# Machine-learning estimates (not simulated directly)

crystal & space group & theory & remark & predicted energy band gap [eV] \\
\hline
TiSc3Ni & No. 2 & ML-r2SCAN & - & 0.00 \\
Bi2ZnZrO6 & No. 7 & ML-r2SCAN+rVV10 & - & 3.03 \\
Hf2PdSi2 & No. 150 & ML-r2SCAN & - & 0.00 \\
CaTi2H8N8O6 & No. 14 & ML-r2SCAN+rVV10 & - & 2.66 \\
Zr5O2 & No. 15 & ML-r2SCAN+rVV10 & - & 0.00 \\
CaHo2Te3 & P-3m1 & ML-r2SCAN & 4f levels left out & 0.00 \\
MgZr2Nb & C2/m & ML-r2SCAN & - & 0.00 \\
LiBiUS4 & No. 143 & ML-r2SCAN+rVV10 & - & 0.63 \\